Estimates for ideal, clean interfaces

ML-predicted r2SCAN+rVV10 predicts that C2/c Cu6Sn5(001) on Fm-3m CaS(100) (remark: this method failed a lab check: work of separation) has a work of separation of 0.66 J/m².

ML-predicted r2SCAN+rVV10 predicts that orthorhombic platinum silicide (011)/tetragonal Hf3Si2(100) has a work of separation of 3.34 J/m².

ML-predicted r2SCAN+rVV10 gives cubic YZn(100)/rock-salt potassium iodide (100) (remark: this method failed a lab check: work of separation) a work of separation of 0.37 J/m².

ML-predicted r2SCAN+rVV10 gives rhombohedral boron subarsenide (0001)/columbite calcium metaniobate (010) a work of separation of 2.57 J/m².

ML-predicted r2SCAN+rVV10 gives bcc vanadium(100)/antifluorite dirhodium phosphide (111) a work of separation of 3.99 J/m².

ML-predicted r2SCAN+rVV10 predicts that fcc copper(100)/orthorhombic ZrPtGe(100) has a work of separation of 3.36 J/m².

ML-predicted r2SCAN+rVV10 predicts that F-43m AlSb(110) on Pbcn Rh2O3(010) has a work of separation of 2.59 J/m².

ML-predicted r2SCAN+rVV10 predicts that fcc platinum(100)/ferroelectric orthorhombic hafnium oxide (100) (remark: this method failed a lab check: work of separation) has a work of separation of 1.53 J/m².

ML-predicted r2SCAN+rVV10 predicts that B20 PdGa(110)/orthorhombic silver metagermanate (001) (remark: this method failed a lab check: work of separation) has a work of separation of 2.25 J/m².

ML-predicted r2SCAN+rVV10 gives hexagonal Zr3Al3C5(0001)/tetragonal Zr2Ni(110) a work of separation of 3.21 J/m².

ML-predicted r2SCAN+rVV10 predicts that rock-salt erbium arsenide (100)/tetragonal Zr3Te(110) has a work of separation of 2.32 J/m².

ML-predicted r2SCAN+rVV10 predicts that tetragonal Hf3Ge(110)/L12 NbIr3(110) has a work of separation of 6.44 J/m².

ML-predicted r2SCAN+rVV10 gives tetragonal V3B2(201)/cubic magnesium selenide (100) (remark: this method failed a lab check: work of separation) a work of separation of 1.3 J/m².

ML-predicted r2SCAN+rVV10 predicts that cubic strontium fluoride (111)/orthorhombic Ag2BaSnS4(100) has a work of separation of 0.42 J/m².

ML-predicted r2SCAN+rVV10 predicts that cubic Pd16S7(110)/cubic HoTl(110) has a work of separation of 3.25 J/m².

ML-predicted r2SCAN+rVV10 gives hexagonal scandium diboride (10-11)/cubic cadmium selenide (100) (remark: this method failed a lab check: work of separation) a work of separation of 1.26 J/m².

ML-predicted r2SCAN+rVV10 predicts that P4/mmm TiAl(101) on Fm-3m Al(110) has a work of separation of 2.68 J/m².

ML-predicted r2SCAN+rVV10 predicts that trigonal neodymium oxyselenide (0001)/cubic aluminum arsenide (110) has a work of separation of 0.83 J/m².

ML-predicted r2SCAN+rVV10 gives P63/mmc ZrNi3(10-10) on Pm-3m YB6(111) a work of separation of 3.3 J/m².

ML-predicted r2SCAN+rVV10 gives trigonal AgScSe2(0001)/orthorhombic BaPdS2(010) a work of separation of 1.25 J/m².

ML-predicted r2SCAN+rVV10 gives P63/mmc Tc(10-10) on Im-3m Mo(100) a work of separation of 5.05 J/m².

ML-predicted r2SCAN+rVV10 predicts that bcc potassium(110)/fcc rhodium(100) has a work of separation of 1.34 J/m².

ML-predicted r2SCAN+rVV10 gives α-V3S(100)/fcc lead(110) a work of separation of 1.89 J/m².

ML-predicted r2SCAN+rVV10 predicts that hexagonal nickel nitride (11-21)/orthorhombic vanadium monoboride (001) has a work of separation of 4.91 J/m².